Estimates from a network trained on simulations for known or invented materials (not calculations):

Bi3TeBa2 (0001) (space group #164) by ML-r²SCAN+D4 → work function 4.27 eV
SrPb5 intermetallic (space group #65), (131) surface by ML-r2SCAN meta-GGA → work function 3.55 eV
Zr15TaIrW9 intermetallic (space group #83), (130) surface by ML-r2SCAN meta-GGA → work function 3.61 eV
Ti5Bi (space group C2/m), (001) surface by ML-r2SCAN meta-GGA → work function 3.83 eV
rubidium arsenide (Rb8As) (space group #63), (150) surface by ML-r2SCAN meta-GGA → work function 1.97 eV
W5Rh6 intermetallic (space group #193), (11-22) surface by ML-r2SCAN meta-GGA → work function 4.64 eV
BaLi21Pt4O21 (space group P-1), (101) surface by ML-r2SCAN meta-GGA → work function 4.24 eV
Sc3IrIn2 intermetallic (space group #65), (311) surface by ML-r2SCAN meta-GGA → work function 3.80 eV
TiNbSn2 intermetallic (space group #1), (1-10) surface by ML-r2SCAN meta-GGA → work function 4.29 eV
Mg2IrAu intermetallic (space group #139), (110) surface by ML-r2SCAN meta-GGA → work function 4.14 eV
niobium vanadium sulfide (Nb4VS4) (space group #12), (10-1) surface by ML-DFT-LDA → work function 4.04 eV
tantalum hafnium germanide (TaHfGe) (space group #194), (11-20) surface by ML-r2SCAN meta-GGA → work function 4.26 eV
Na5GeSb4 (100) (space group #83) by ML-r2SCAN meta-GGA → work function 3.16 eV
cerium titanium aluminum nitride (CeTiAl5N2) (space group #139), (103) surface by ML-r2SCAN meta-GGA → work function 3.65 eV
HoCo2Sn2 (space group I4/mmm), (103) surface by ML-r2SCAN meta-GGA → work function 4.24 eV
ε-triiron nitride (0001) by ML-r2SCAN meta-GGA → work function 5.12 eV